amorphous Al46Si31La23 oxide
functional: ML-r2SCAN
remark: a learned potential made the glass
formation energy per atom: -3.23 eV/atom

amorphous Sb24Te15Ga4Se57
functional: ML-r2SCAN+D3
remark: a learned potential made the glass
estimated band gap (tail states excluded): 1.14 eV

Ho2SeS2 in Immm
functional: ML-HSE06
formation enthalpy: -2.27 eV/atom

Pt8Ga2As in P-1
functional: ML-r2SCAN
formation enthalpy: -0.36 eV/atom

Tl₂InBr₅ in I4mm
functional: ML-r2SCAN and r2SCAN+rVV10
optical dielectric constant: 4.02

Pb (001) deposited on TaN-terminated Ta₂N (112̄1)
functional: ML-r2SCAN+rVV10
remark: this method failed a lab check
work of separation: 1.84 J/m^2

LaThN₂ in R3̄m, (112̄3) slab
functional: ML-r2SCAN
E_vac − EF: 2.20 eV

Sr3V2O8 in P63mc
functional: ML-r2SCAN+rVV10, quasi-harmonic to first order
average linear CTE at 300 K (r2SCAN): 12.2 ppm/°C

film of Ge (110) on LaTaO₄ (001), lattice match 2
functional: ML-r2SCAN+rVV10 with HSE06 band edges
valence-band edge of Ge above that of LaTaO₄: 3.96 eV

amorphous 42.9Ta₂O₅-57.1CaO (mol%)
functional: ML-r2SCAN with HSE06's shift
remark: a learned potential made the glass; this method failed a lab check
estimated Tauc optical gap: 5.00 eV

Ni(111) on AlF3(01−12) (rhombohedral trifluoride structure)
functional: ML-r2SCAN+rVV10 with HSE06 band edges
electron injection barrier: 2.17 eV

TiN(001) on Nb2O5(100) (B-type pentoxide structure)
functional: ML-r2SCAN+rVV10
remark: this method failed a lab check
work of separation: 1.39 J/m^2